Neural-network predictions (not calculations).

amorphous GeSbTeSe (atomic ratio Ge:Sb:Te:Se = 13:40:30:17)
functional: ML-r2SCAN+D3
remark: a learned potential made the glass
formation energy: -0.02 eV/atom